Estimates, from a fitted model

# ML-estimated c-axis lattice constant [Å]; ML-estimated thermal conductivity [W/(m K)]; ML-estimated characteristic Debye temperature [kelvin]; ML-estimated Young modulus [gigapascals]
TmV2CrO8 (space group I41/amd) 6.7 4.27 456 141
Ti0.91V0.09S (titanium vanadium sulfide) (space group P63/mmc, #194) 7.4 3.75 522 197
Co0.6Fe0.4Sb2O4F0.49 (space group P42/mbc, #135) 7.4 1.67 274 60
MnAsIr (space group P-62m, #189) 3.66 4.60 272 152
Zr5Bi3C (zirconium bismuth carbide) (space group P63/mcm, #193) 6.6 4.99 240 142
Mn2PbC (manganese lead carbide) (space group P63/mmc, #194) 9.9 9.0 256 107
Sc0.03Al3Ta0.97 (space group I4/mmm) 9.9 11.8 527 244
intermetallic Al0.0442Cu9.542Pd0.3978Pt3.016 (space group P63/m, #176) 5.4 120 310 157
Ho7FeBr12 (holmium iron bromide) (space group R-3, #148) 13.3 0.81 165 34.7
CsMnS2 (cesium manganese sulfide) (space group I-4m2, #119) 11.8 1.42 193 30.0
CeGa8SiAu4 (space group P4/mmm, #123) 13.2 15.2 225 96
Ba3Na2O9Ta2 (space group R32, #155) 13.8 1.44 336 114
Dy6CoSb2 (space group P-62m) 4.13 2.50 219 90
Os2N (space group P63/mmc) 5.5 37.4 404 381
IO6Rb5 (space group R-3c) 12.1 0.94 232 44.3
CdMnO3 (space group R-3) 16.1 3.74 420 153
SrPr2O2 (strontium praseodymium oxide) (space group I4/mmm, #139) 18.1 11.4 224 54
Y0.96Lu0.04ClO (space group P4/nmm, #129) 7.2 3.54 369 108
Al3Fe2 (space group I4/mmm) 13.9 13.2 593 217
BaCa2As2Se8 (space group R-3) 13.6 0.82 203 40.7
SrH3 (strontium hydride) (space group R-3c, #167) 10.2 4.05 385 61
Pr0.92Dy0.08B2C2 (space group P42/mmc, #131) 4.69 36.4 583 247
Li2WS4 (lithium tungsten sulfide) (space group I-42m, #121) 9.0 2.92 197 20.8
Nd5AlSi3 (space group P63/mcm) 8.2 2.14 278 101
Ba0.51Co0.49S (barium cobalt sulfide) (space group P63mc, #186) 8.7 1.51 259 63
GeI3 (space group R-3, #148) 22.2 0.85 102 13.6
AlVO4 (aluminum vanadium oxide) (space group I41/amd, #141) 6.7 5.5 661 195
NdInSe (neodymium indium selenide) (space group P4/nmm, #129) 8.9 10.2 219 80
FeP2Rh5Sc2 (space group P4/mbm, #127) 3.05 5.5 346 211
BeNd6Si2Se14 (space group P63, #173) 6.0 0.77 241 73
ReNBr4 (space group I4, #79) 7.2 1.29 120 19.1
Ba5P4Cl2 (space group P4/ncc, #130) 11.7 1.07 219 49.1